Task: estimate the ML-r²SCAN+rVV10 with HSE06 band edges result for the InSe(0001) (P63/mmc)/Si(110) interface, lattice match 2.
Answer: valence band lineup (film measured from the substrate) 0.06 eV

Task: estimate the ML-HSE06+SOC result for CdS0.875Te0.125/In0.0625Ga0.9375As on InP(001) (remark: this method failed a lab check).
Answer: valence band lineup (first layer measured from the second layer) -1.03 eV

Q: What does ML-r²SCAN+rVV10 give for Rb2NbSe3 (No. 69)?
A: The predicted band gap Eg is 0.69 eV.

Q: What does ML-HSE06 give for the Al_{Li} defect in Li3BN2 (No. 14) (remark: further charges may be stable)?
A: The (0/−) acceptor level above the valence band is 4.09 eV.